README: all listed values are machine-learned estimates of what the stated method would give and should not be cited as calculations or measurements. Some random noise has been added.

In the case of single-layer WSe2 with a single Cd atom replacing W sitting right next to Si at a site normally held by Se, the pair binding strength (energy by which the neutral pair lies below its separate neutral constituents) from surrogate HSE is about 1.40 eV.
With surrogate HSE, the binding energy (positive if they attract) (between neutral defects) for the H-Ti pair (H$_\text{i}$–Ti$_\text{i}$) in rutile (titania) is about 0.0 eV.
If surrogate HSE is used for the Bi–Zn complex (Bi_Ge–Zn_Ge) in rutile germanium oxide, the resulting complex binding energy for neutral pair from neutral constituents (positive = bound) is 3.4 eV.
This section concerns the La_W–Auᵢ center in tungstenite (WS₂) (P6₃/mmc, No. 194), whose E_bind for neutral defects (positive means attraction) in surrogate HSE is 1.33 eV.
Method: surrogate HSE; property: complex binding energy (positive = bound) for neutral pair from neutral constituents; structure: Na_Hf-Al_i in hafnium dioxide (Pca21, #29); value: 7.8 eV.
The surrogate HSE functional places the binding energy (positive if they attract) (between neutral defects) for the (Mg(Si) + Pt(i)) complex in 4H-silicon carbide at 3.80 eV.
At the surrogate HSE level, the binding energy (positive means attraction) for neutral defects for the Ru_Zn–Wᵢ center in cubic ZnTe is 2.3 eV.
Density functional theory with surrogate HSE puts the binding energy for neutral defects (positive = bound) for a defect pair of interstitial Sc and interstitial Ti in ZnTe (F-43m, #216) at 0.5 eV.
We report the surrogate HSE pair binding energy for neutral pair from neutral constituents (energy cost of separating the pair) for the (Se_Te–Na_i) defect complex in cubic ZnTe as 0.57 eV.
The surrogate HSE prediction for the pairing energy for neutral pair from neutral constituents (energy released on pairing) of a Sb-for-Si substitution complexed with an interstitial Zr atom (Sb_{Si}–Zrᵢ) in zircon-type HfSiO₄ is about 2.4 eV.
Based on surrogate HSE, the pair binding energy for neutral pair from neutral constituents (positive = bound) for Ca on Al's site next to interstitial N in zinc-blende AlAs (F-43m) is estimated at about 0.8 eV.
Surrogate HSE predicts the pairing energy (neutral pair from neutral constituents, energy cost of separating the pair) for a hafnium–molybdenum defect pair (Hf$_{Ga}$–Mo$_{i}$) in beta-gallium oxide to be -0.49 eV.
